Machine-learning estimates

crystal; space group; theory; plasma frequency [eV]
Mg1 Pt2 Sn1 Sr1; No. 119; ML-r2SCAN; 5.2
Ba4 Ge1 Pd3 Pt9 Sn3; No. 99; ML-r2SCAN; 3.3
Au6 Ir1 Mg8 Pt1 Sr4; No. 8; ML-r2SCAN; 3.6
Ca6 Pd5 Ru2 Zn1; No. 166; ML-r2SCAN; 2.8
Al4 Pt6 Sr1; No. 187; ML-r2SCAN; 3.8
Au1 Si1; No. 63; ML-r2SCAN; 1.3
BiTe2S; Cmcm; ML-r²SCAN+rVV10; 6.2
Ir1 Sr1; No. 63; ML-r2SCAN; 3.5
B2 Co2 Pu1 Ru5 Sc4; No. 187; ML-r2SCAN; 2.3
Al1 Sc1 Zn4; No. 216; ML-r2SCAN; 6.0
Ag2 Ga2 Mg1 Zr1; No. 187; ML-r2SCAN; 4.1
Sc2HfZrN4; P2/m; ML-r2SCAN; 6.2